formula	symmetry	functional	imaginary part of the interband dielectric function at 0.75 eV
lanthanum iron nitride LaFe2N4	No. 63	ML-DFT (r2SCAN)	17.0
B2TaIn	P4/mmm	ML-DFT (r2SCAN)	31.7
B3SbAs4	No. 221	ML-r2SCAN+rVV10	26.6
intermetallic PtSc	No. 194	ML-DFT (r2SCAN)	32.7
intermetallic Cu5Au2Os	No. 139	ML-DFT (r2SCAN)	63
K2Sc2SiSn7O4	No. 12	ML-DFT (r2SCAN)	8.1
intermetallic MoHgPt2	No. 123	ML-DFT (r2SCAN)	54
Sc5Ge4Rh2W2	No. 127	ML-DFT (r2SCAN)	30.4
Ca2Pd4Ga3Bi	P-4m2	ML-DFT (r2SCAN)	60
ScNiBi	F-43m	ML-DFT (r2SCAN)	1.61
Mo3Tc4Ge	Im-3m	ML-DFT (r2SCAN)	58
intermetallic CsMnCdBi2	No. 131	ML-DFT (r2SCAN)	8.7
intermetallic AcAlAu4	No. 65	ML-DFT (r2SCAN)	45.7
indium chromium germanide InCr4Ge6	No. 121	ML-DFT (r2SCAN)	30.8
intermetallic Ca6Zr5Zn23	No. 5	ML-DFT (r2SCAN)	61
intermetallic ScRuCuGa	No. 216	ML-DFT (r2SCAN)	34.7